Machine-learning estimates, not calculations

## β-Si3N4 (P63/m), P at a N site next to S substituting for N
ML-HSE06 results
binding energy evaluated at the valence band's top: -0.66 eV

## silicon, first-neighbour pair formed by substitutional Ag on the Si site and a single Mn interstitial
ML-estimated HSE06 results
binding energy evaluated at the conduction band's bottom: 1.82 eV

## InGaZnO4 (P2/m), Te on O's site next to Zn on Ga's site, an ordered alloy
ML-estimated HSE06 results
binding energy (positive if they attract) (Te_O(+1) + Zn_Ga(-1) → Te_O–Zn_Ga(0)): 0.95 eV

## bixbyite In2O3, H on interstitial sites with charge +1
surrogate HSE06 results
energy barrier for diffusion (excluding formation): 0.95 eV

## germanium, complex of a single Te atom replacing Ge and the Si_Ge substitutional defect at nearest-neighbour separation
ML-predicted HSE06 results
energy released by the reaction Si_Ge(0) + Te_Ge(+2) → Si_Ge–Te_Ge(+2): -0.08 eV

## zincite (ZnO), Fe_i-Zn_i pair
surrogate HSE06 results
remark: shallow levels aren't counted
distance of the +4/+3 level below the conduction band: 1.89 eV

## Al2O3, interstitially diffusing Mo, q = +6, corundum
ML-predicted r2SCAN results
rate-limiting migration barrier: 4.81 eV

## Hf0.5Zr0.5O2 in hafnia's polar orthorhombic form, with Hf and Zr in alternate (001) planes, Co at an interstitial site paired with the Hf-on-O substitution at nearest-neighbour distance
surrogate HSE06 results
binding energy of the complex formed via Hf_O(+4) + Co_i(+1) → Hf_O–Co_i(+5): 0.13 eV

## 4H-SiC, complex of N replacing a C atom and Te in place of one Si atom
ML-HSE06 results
remark: shallow levels aren't counted
depth of the +3/+2 level below the CBM: 2.22 eV

## monoclinic HfO2, substitutional Fe on the Hf sublattice paired with S replacing an O atom
ML-HSE06 results
binding energy (positive if they attract) (Fe_Hf(0) + S_O(+4) → Fe_Hf–S_O(+4)): 2.34 eV

## HfSiO4 (I41/amd), nearest-neighbor pair of substitutional P on the Si sublattice and F in place of one O atom
estimated HSE06 results
remark: shallow levels aren't counted
location of ε(0/-2) above the valence band edge: 6.06 eV

## alpha-quartz GeO2, Al_Ge-S_O pair
ML-estimated HSE06 results
binding energy for all-neutral constituents: 1.42 eV

## zinc-blende GaAs (F-43m), nearest-neighbour configuration of a single Si atom replacing As and In on the Ga sublattice
ML-predicted HSE06 results
binding energy with pair and constituents neutral: -0.04 eV

## ceria (CeO2) (Fm-3m), substitutional As on the O sublattice paired with I in place of one O atom
ML-HSE06 results
binding energy (positive if they attract) (As_O(-1) + I_O(+1) → As_O–I_O(0)): 0.82 eV

## zircon, ZrSiO4, mobile interstitial Sb, q = 0
ML-HSE06 results
hopping barrier for long-range diffusion: 0.47 eV

## beta-Ga2O3 (C2/m), nearest-neighbor pair of a W_Ga substitution and substitutional S on the O sublattice
estimated HSE06 results
stabilization energy of the pair in S_O(0) + W_Ga(+2) → S_O–W_Ga(+2): -0.17 eV